Task: estimate the ML-HSE result for a N_P center in AsP₅ in Cm (remark: further charges may be stable).
Answer: acceptor level (0/1−) above Ev 0.66 eV

Q: What does ML-r²SCAN give for CaRh on amorphous ZrO2 (remark: a learned potential made the glass)?
A: The unrelaxed interfacial separation energy per unit area is 2.88 J/m^2.

Q: What does ML-r²SCAN give for Mg3Pd4 in Pc?
A: The room-temperature resistivity is 6.5 μΩ cm.

Task: estimate the ML-r2SCAN+rVV10 with HSE06 band edges result for ferroelectric orthorhombic ZrO₂ (100) covered by cubic Mg₂Ge (110).
Answer: valence band lineup (Mg₂Ge measured from ZrO₂) 4.57 eV

Task: estimate the ML-r2SCAN with HSE06 band edges result for a Ti_Ta center in BaTaSb₅W₂O₁₈ in Pnma (remark: further charges may be stable).
Answer: acceptor level (0/1−) above Ev 0.63 eV

Q: What does ML-r²SCAN give for Pd₂O₂(O₂) in C2/m (at T = 300 K)?
A: The κL (isotopically pure) is 96 W/(m·K).

Task: estimate the ML-r²SCAN result for the (114) surface of Er2CoAl4Ga2 in I4/mmm.
Answer: r²SCAN adsorption energy of H -0.78 eV

Q: What does an ML model of the study of a defect (r2SCAN+rVV10, against HSE06's band edges) give for interstitial N in Ga4Sb3As in I-42m (remark: further charges may be stable)?
A: The formation energy of the defect with the Fermi level at mid-gap, under growth conditions that favour it is 3.29 eV.

Task: estimate the ML-r2SCAN+rVV10 result for a cubic GeTe (110)/orthorhombic BaGeO₃ (001) junction (remark: this method failed a lab check).
Answer: interface separation energy 0.49 J/m^2

Task: estimate the ML-r²SCAN result for KY8MnCo21O46 in Cc.
Answer: static dielectric constant 12.8

Task: estimate the ML-r2SCAN+rVV10 result for a film of Al (111) on Ti-terminated 211 MAX-structured Ti₂AlN (0001) (remark: this method failed a lab check).
Answer: work of interfacial separation per unit area 3.97 J/m^2

Task: estimate the ML-r²SCAN result for Ge₁₃La in Fm3̄c.
Answer: E_form -0.09 eV atom⁻¹

Task: estimate the ML-r²SCAN result for the (210) Co₄O₅ surface in P4₂/nmc.
Answer: surface formation energy 1.46 J/m^2

Task: estimate the ML-r²SCAN result for CaLa2MgNi in P4/mmm.
Answer: shear modulus 18.6 GPa

Q: What does ML-r2SCAN+rVV10 give for 2L-Bi₄Te₃Se₃ (remark: this method failed a lab check)?
A: The separation work is 0.292 J/m^2.

Q: What does ML-r²SCAN give for LiPt2In2Sb in P63/mmc?
A: The shear modulus is 30.8 GPa.